Compound  Symmetry  Theory  Result
AlFe$_2$O$_6$  P-4m2, tetragonal  ML-DFT (r2SCAN)  max. atomic moment 3.22 Bohr magnetons
AgAl$_8$Zr$_2$  P4/mmm, tetragonal  ML-DFT (r2SCAN)  reflectance at 550 nm 51.7 %